Learned estimates of DFT results for possibly hypothetical materials (not simulated directly).

monoclinic zirconium trisulfide [P2_1/m], (1 0 2) slab, from the bulk band edges by ML-r2SCAN+rVV10 → ionisation energy 6.07 eV
non-crystalline Si–B–O–N (33.7 at.% Si, 3.3 at.% B, 44.1 at.% O and 18.9 at.% N) by ML-r2SCAN+rVV10 (remark: a learned potential made the glass) → Young's modulus 107 GPa